hexagonal TbMn6Si6 (P6/mmm) was studied in ML-r²SCAN, where its product of resistivity and electron mean free path along the least favourable axis equals 69 ×10⁻¹⁶ Ω m². Nb2AlC6 (P21/c) was studied in ML-r²SCAN, where its product of resistivity and electron mean free path along the least favourable axis equals 48.0 ×10⁻¹⁶ Ω m². Within ML-r²SCAN, trigonal CrIrAsTe6 (P-31c) is found to have a product of resistivity and electron mean free path along the least favourable axis of 48.1 ×10⁻¹⁶ Ω m². Within ML-r²SCAN, CuAgGa14 (P4/mmm) is found to have a product of resistivity and electron mean free path along the least favourable axis of 8.7 ×10⁻¹⁶ Ω m². tetragonal Sr2Ag4ScBi3 (P-4m2) was studied in ML-r²SCAN+rVV10, where its product of resistivity and electron mean free path along the least favourable axis equals 182 ×10⁻¹⁶ Ω m². Within ML-r²SCAN, orthorhombic YCa3Al4 (Pmm2) is found to have a product of resistivity and electron mean free path along the least favourable axis of 52 ×10⁻¹⁶ Ω m². hexagonal La4GePd3 (P-6m2) was studied in ML-r²SCAN+rVV10, where its product of resistivity and electron mean free path along the least favourable axis equals 44.8 ×10⁻¹⁶ Ω m². monoclinic In3Bi2 (C2/c) was studied in ML-r²SCAN+rVV10, where its product of resistivity and electron mean free path along the least favourable axis equals 29.3 ×10⁻¹⁶ Ω m². Within ML-r²SCAN, orthorhombic PdNiAu4 (Amm2) is found to have a product of resistivity and electron mean free path along the least favourable axis of 15.3 ×10⁻¹⁶ Ω m². MgMnFe4 (P4/mmm) was studied in ML-r²SCAN, where its product of resistivity and electron mean free path along the least favourable axis equals 23.6 ×10⁻¹⁶ Ω m². rhombohedral Co3TaFe8 (R3m) was studied in ML-r²SCAN, where its product of resistivity and electron mean free path along the least favourable axis equals 17.3 ×10⁻¹⁶ Ω m². Within ML-r²SCAN, trigonal BaB2HPd (P3m1) is found to have a product of resistivity and electron mean free path along the least favourable axis of 43.1 ×10⁻¹⁶ Ω m².